Rough figures, taken from calculations and perturbed at random.

The approximate DFT-HSE06 data give the migration barrier (along [0 1 0]) for interstitial Co (Co_i) diffusion in ordered crystalline indium gallium zinc oxide (doubly positive, unpaired electrons: 3) as 1.07 eV.
Method: approximate DFT-HSE06; property: migration barrier (along [0 0 1]); structure: interstitial Fe (Fe_i) diffusion in β-trisilicon tetranitride (singly positive, unpaired electrons: 3); value: 0.5 eV.
Approximate DFT-HSE06 | interstitial Si (Si_i) diffusion in tetragonal tin(II) oxide (doubly positive) (remark: r2SCAN's barrier changed by +0.76 eV from the smaller supercell to the larger, so it may not be converged in the cell's size; The r2SCAN search in 216 sites also met a path whose top is at only about 1.3 eV) | migration barrier (within the (0 0 1) plane) | about 1.88 eV
In this work, the migration barrier (in all three dimensions) for As migration by the interstitial mechanism in YF3 (Pnma, orthorhombic, charge -1) at the approximate DFT-r2SCAN level is 0.79 eV.
Modelling interstitial N (N_i) diffusion in rutile tin(IV) oxide (singly positive, unpaired electrons: 2) (remark: If the spin changes on the way, to 0 unpaired electrons, the barrier in r2SCAN could be as low as 1.06 eV; If the spin changes on the way, to 0 unpaired electrons, the barrier in HSE06 could be as low as 1.03 eV) with approximate DFT-r2SCAN, one finds that the migration barrier (along [1 -1 0]) is about 1.6 eV.
Modelling interstitial La (La_i) diffusion in diamond-cubic elemental silicon (triply positive) (remark: At the highest saddle the closed shell isn't the lowest electronic state; If the spin changes on the way, to 2 unpaired electrons, the barrier in r2SCAN could be as low as 0.94 eV; If the spin changes on the way, to 2 unpaired electrons, the barrier in HSE06 could be as low as 1.17 eV) with approximate DFT-HSE06, one finds that the migration barrier (in all three dimensions) is 0.91 eV.
For V_Al-mediated In_Al diffusion in θ-aluminum(III) oxide (triply negative), approximate DFT-HSE06 gives the migration barrier (along [0 1 0]) as about 2.58 eV.
Applied to interstitial P (P_i) diffusion in zinc blende ZnSe (singly negative), approximate DFT-HSE06 gives the migration barrier (in all three dimensions) as 0.6 eV.
If you need the migration barrier (in all three dimensions) for interstitial Zr (Zr_i) diffusion in wurtzite beryllium monoxide (net charge +4) (remark: In r2SCAN a form with the displaced host atom further from the guest, or the host further rearranged, lies up to 0.1 eV below the lowest compact form), approximate DFT-HSE06 gives 1.7 eV.
